Al₀.₉Ta₀.₁O₁.₆ glass was studied in ML-r2SCAN (remark: a learned potential made the glass), where its ε(0) equals 9.6.
A dilute Si solute in Mo (space group Im-3m) was studied in ML-r2SCAN, where its heat of solution ΔH_sol from the pure element equals -0.54 eV.
the ZnCdTe (Zn fraction 0.25)/Hg₀.₄₃₇₅Cd₀.₅₆₂₅S₀.₃₇₅Te₀.₆₂₅ heterojunction, strained to CdSe₀.₁₂₅Te₀.₈₇₅ (001) was studied in ML-HSE06 + spin-orbit coupling (remark: this method failed a lab check), where its valence-band edge of Zn₀.₂₅Cd₀.₇₅Te above that of Hg₀.₄₃₇₅Cd₀.₅₆₂₅S₀.₃₇₅Te₀.₆₂₅ equals -0.04 eV.
a film of Ta₃Ti on a-ZrO₂, with 4.5 O/nm² at the interface was studied in ML-r2SCAN (remark: a learned potential made the glass; this method failed a lab check), where its gate electrode EWF equals 3.82 eV.
Cd₅OS₄ (space group R3m) was studied in ML-r2SCAN+rVV10, where its hole effective mass equals 1.24 m₀.
amorphous Zr17Ge14Te39Se30 was studied in ML-r2SCAN+rVV10 (remark: a learned potential made the glass), where its Young's modulus E equals 24.3 GPa.
Within ML-r2SCAN, NaAuO2 (space group I4122) is found to have an average electron effective mass of 1.22 m₀.
La2NiGa (space group Amm2) was studied in ML-r2SCAN+rVV10, where its shear modulus equals 12.1 GPa.
Within ML-r2SCAN, a film of crystalline Ti₃MoN₄ on a-HfO₂ (remark: a learned potential made the glass; this method failed a lab check) is found to have a gate electrode EWF of 3.76 eV.
Within ML-r2SCAN+rVV10, C₆H₄BrCu₂N₅ (space group Cc) is found to have a hole effective mass of 7.8 m₀.
Within ML-r2SCAN, the a-SiO₂/a-HfO₂ heterostructure with a ternary oxide interlayer of 50 cation% La and 50 cation% W (remark: a learned potential made the glass; this method failed a lab check; the HfO2 is largely crystalline) is found to have a ΔVT of -0.418 V.
amorphous Ga38Al26Hf21Zn15 oxide was studied in ML-r2SCAN (remark: a learned potential made the glass), where its ε(0) equals 12.5.
Within ML-r2SCAN, the Y₁₂Co₆Ga(100) surface (space group Im-3) is found to have a vacuum work function of 3.04 eV.
SrMo₂O₄ (space group P1) was studied in ML-HSE06, where its predicted energy band gap equals 1.95 eV.
Oxygen vacancy hopping in YSc₃O₆ (space group Ia-3) (ion charge: -2, path: the easiest) was studied in ML-r2SCAN on a learned potential's paths, where its barrier height for migration equals 0.80 eV.
the Sc₁₇Al₃₆Se(0001) surface (space group R-3m) was studied in ML-r2SCAN, where its surface formation energy equals 1.24 J/m^2.
Within ML-HSE06, Sc₀.₆₇Si₀.₃₃OxNy glass (N/(N+O) = 0.27) (remark: a learned potential made the glass) is found to have a predicted electronic band gap taking tail states into account of 4.12 eV.
Within ML-r2SCAN, Zr₄IrSn₈ (space group Pmm2) is found to have a predicted energy band gap of 0.00 eV.
Within ML-r2SCAN with HSE06's shift, Si₀.₅₅B₀.₂₉Sr₀.₁₆O₁.₆₉₅ glass (remark: a learned potential made the glass; this method failed a lab check) is found to have a predicted Tauc gap energy ET of 6.92 eV.
Within ML-r2SCAN, the (0001) surface of Sr3CaTe4Pd4 (space group P63mc) is found to have a surface formation energy of 0.74 J/m^2.
Within ML-r2SCAN, Sc₂Cu₆Zn (space group P-3m1) is found to have a predicted energy band gap of 0.00 eV.
Within ML-r2SCAN, bismuth metasilicate (Bi₂SiO₅) (space group I4/m) is found to have a shear modulus of 42.9 GPa.
As₂₈Ga₂₁Se₅₁ glass was studied in ML-HSE06 (remark: a learned potential made the glass), where its predicted bandgap without tail states equals 2.13 eV.
the a-B₀.₈Ta₀.₂O₁.₇/gallium nitride interface was studied in ML-r2SCAN with hybrid band edges (remark: a learned potential made the glass; this method failed a lab check), where its electron tunneling barrier equals 2.57 eV.
the InAlN (In fraction 0.25)/Mg₀.₀₆₂₅Cd₀.₁₂₅Zn₀.₈₁₂₅O heterojunction, strained to AlN (0001) was studied in ML-HSE06 + spin-orbit coupling (remark: this method failed a lab check), where its conduction-band edge of Mg₀.₀₆₂₅Cd₀.₁₂₅Zn₀.₈₁₂₅O above that of In₀.₂₅Al₀.₇₅N equals -0.63 eV.
Within ML-r2SCAN, GaAlBN3 (space group Pmm2) is found to have a hole effective mass of 1.11 m₀.
cubic calcium iodide (111) contacted by hexagonal tungsten mononitride (10-10) was studied in ML-r2SCAN+rVV10 with HSE06 band edges (remark: this method failed a lab check), where its electron barrier height equals 2.97 eV.
the ordered YTe₀.₈Se₀.₂(110) surface (space group I4/m) was studied in ML-r2SCAN+rVV10, where its vacuum work function equals 2.98 eV.
Within ML-r2SCAN+rVV10, zinc(0001) in contact with bismuth oxide (−101) (remark: this method failed a lab check) is found to have a reversible work per unit area to separate the interface into two free surfaces of 0.57 J/m^2.
Within ML-r2SCAN+rVV10, tungsten(110) in contact with titanium carbide (001) (remark: this method failed a lab check) is found to have a reversible work per unit area to separate the interface into two free surfaces of 4.13 J/m^2.
the InScO₃(011) surface (space group Pna2₁) was studied in ML-r2SCAN, where its surface formation energy equals 1.40 J/m^2.
a film of Ta₃Mn on a-ZrO₂ was studied in ML-r2SCAN (remark: a learned potential made the glass; this method failed a lab check), where its gate electrode EWF equals 3.95 eV.